Estimated by a model fitted to DFT

- hexagonal GaN, Li on Ga's site next to interstitial Co: ML-estimated HSE06 binding energy of the -1 complex 1.93 eV
- sinoite (Si2N2O), Ni-on-Si substitution and a vacancy on the N sublattice side by side: ML-estimated HSE06 neutral complex dissociation energy 5.03 eV
- Si, pair made of a substitutional In atom and an interstitial vanadium atom: ML-estimated DFT-HSE06 Eb (neutral defects, energy cost of separating the pair) 1.54 eV
- bulk 2H-WS2, Ti-on-W substitution with the Nb_W substitutional defect as its nearest neighbour: ML-predicted HSE06 binding energy in the neutral charge state -0.07 eV
- wurtzite AlN [P63mc], nearest-neighbor pair of P substituting for Al and a Ge_Al substitution: ML-HSE06 binding energy for Ge_Al(-1) + P_Al(-2) → Ge_Al–P_Al(-3) 0.51 eV
- α-quartz SiO2, Nb at a site normally held by Si immediately neighbouring the Ga_Si substitutional defect: ML-predicted HSE06 stabilization energy of the pair in Ga_Si(-1) + Nb_Si(+1) → Ga_Si–Nb_Si(0) 1.2 eV
- fluorite CaF2, complex of one Sc atom in place of a host Ca atom and the C-on-Ca substitution at nearest-neighbour separation: surrogate HSE06 binding energy of the complex formed via C_Ca(+3) + Sc_Ca(+1) → C_Ca–Sc_Ca(+4) -0.48 eV
- alpha-Ge, Au-on-Ge substitution paired with substitutional W on the Ge site at nearest-neighbour distance: estimated HSE06 Fermi-level-dependent binding energy at the valence band's top 0.95 eV
- zinc-blende GaSb, B-on-Ga substitution paired with Re on the Ga sublattice at nearest-neighbour distance: estimated HSE06 association energy for B_Ga(0) + Re_Ga(0) → B_Ga–Re_Ga(0) 0.04 eV
- beta-Si3N4, substitutional In on the Si site as a nearest neighbour of Sc on the Si sublattice: ML-estimated HSE06 binding energy associated with In_Si(-1) + Sc_Si(-1) → In_Si–Sc_Si(-2) -0.73 eV
- monoclinic HfO2, nearest-neighbour pair of the Cu_i defect and Ta occupying one Hf site: ML-estimated HSE06 neutral-state association energy 0.66 eV
- zinc-blende SiGe, Si at an interstitial site directly beside Ta occupying one Si site, an ordered alloy: ML-HSE06 binding energy (positive if they attract) (between neutral defects) 0.91 eV
- 4H-SiC, F on the C sublattice adjacent to the Ag_Si substitutional defect: ML-predicted HSE06 binding energy with the Fermi level at mid-gap 3.94 eV
- zinc-blende InP [F-43m], nearest-neighbor pair of iron in place of one indium atom and substitutional beryllium on the indium sublattice: surrogate HSE06 energy released by the reaction Be_In(-1) + Fe_In(0) + 2 h⁺ → Be_In–Fe_In(+1) 0.28 eV
- rutile TiO2, C_O substitutional defect immediately neighbouring substitutional Ca on the Ti site: ML-HSE06 binding energy, neutral complex from neutral partners 4.61 eV
- 2H-WSe2, K_W-Be_i complex: surrogate HSE06 binding energy (positive if they attract) (K_W(-2) + Be_i(+1) → K_W–Be_i(-1)) 2.5 eV
- bixbyite Y2O3, In_Y-V_O pair: surrogate HSE06 binding energy of the neutral pair 0.97 eV
- zinc-blende ZnTe, substitutional Ge on the Zn site and one Ni atom in place of a host Zn atom on neighbouring sites: ML-predicted HSE06 binding energy when E_F lies at the valence band's top 0.04 eV
- hexagonal La2O3 [P-3m1], nearest-neighbor pair of a Zr_La substitution and Zn in place of one La atom: ML-HSE06 binding energy for all-neutral constituents 4.36 eV
- monoclinic Ga2O3, nearest-neighbor pair of a H interstitial and Mo at a Ga site: ML-predicted HSE06 binding energy for Mo_Ga(+1) + H_i(+1) → Mo_Ga–H_i(+2) -0.32 eV
- monoclinic ZrO2, nearest-neighbour pair of one Fe atom in an interstitial position and Ba on the Zr sublattice: ML-predicted HSE06 energy lowering upon pairing, Ba_Zr(-2) + Fe_i(+2) → Ba_Zr–Fe_i(0) 1.3 eV
- α-Al2O3, As_O substitution paired with an Al vacancy: ML-predicted HSE06 binding energy (positive if they attract) (Fermi level at the valence band's top) 6.21 eV
- tetragonal rutile SnO2, first-neighbour pair formed by Si on the Sn sublattice and Mn on the Sn sublattice: ML-HSE06 fixed-charge binding energy (q = +1) 0.34 eV
- rhombohedral LaAlO3 [R-3c], single Sr atom replacing La and Sb on the La sublattice side by side: estimated HSE06 binding energy evaluated at the valence band's top 0.16 eV